1. BaS<sub>2</sub>F<sub>10</sub> (No. 15): ML-r²SCAN+rVV10 bulk modulus under hydrostatic loading 21 GPa
2. VHfCoIr (No. 216): ML-r2SCAN meta-GGA bulk modulus under hydrostatic loading 202 GPa
3. RbCuTe2 (P21/c): ML-r²SCAN+rVV10 bulk modulus under hydrostatic loading 22 GPa
4. Ca<sub>2</sub>In<sub>10</sub>GaSn<sub>3</sub> (No. 166): ML-r2SCAN meta-GGA bulk modulus under hydrostatic loading 41 GPa
5. MnCo<sub>2</sub>NiAl<sub>4</sub> (No. 166): ML-r2SCAN meta-GGA bulk modulus under hydrostatic loading 147 GPa
6. Zn<sub>5</sub>Cu<sub>5</sub>Ge<sub>8</sub>Mo<sub>2</sub> (No. 71): ML-r2SCAN meta-GGA bulk modulus under hydrostatic loading 113 GPa
7. La<sub>3</sub>Pd<sub>2</sub>Ge<sub>4</sub> (No. 12): ML-r2SCAN meta-GGA bulk modulus under hydrostatic loading 84 GPa
8. Zn<sub>4</sub>Co<sub>6</sub>O<sub>19</sub> (No. 152): ML-r²SCAN+U bulk modulus under hydrostatic loading 132 GPa
9. FeNi<sub>2</sub>Hg<sub>3</sub>Sb<sub>3</sub> (No. 121): ML-r2SCAN meta-GGA bulk modulus under hydrostatic loading 78 GPa
10. KSrBO<sub>3</sub> (No. 14): ML-r2SCAN meta-GGA bulk modulus under hydrostatic loading 59 GPa
11. Hf<sub>4</sub>B<sub>7</sub>Ge<sub>6</sub> (No. 229): ML-r2SCAN meta-GGA bulk modulus under hydrostatic loading 159 GPa
12. Ca<sub>2</sub>Pd<sub>6</sub>BSi (No. 166): ML-r2SCAN meta-GGA bulk modulus under hydrostatic loading 117 GPa
13. Ba<sub>2</sub>LaFe<sub>2</sub>PaO<sub>8</sub> (No. 10): ML-r²SCAN+U bulk modulus under hydrostatic loading 117 GPa
14. Ta<sub>2</sub>Nb<sub>5</sub>W<sub>4</sub> (No. 12): ML-r2SCAN meta-GGA bulk modulus under hydrostatic loading 226 GPa
15. TiAl<sub>16</sub> (No. 63): ML-r2SCAN meta-GGA bulk modulus under hydrostatic loading 90 GPa
16. Lu<sub>2</sub>MgSi<sub>3</sub>PdAu<sub>2</sub> (No. 6): ML-r2SCAN meta-GGA bulk modulus under hydrostatic loading 112 GPa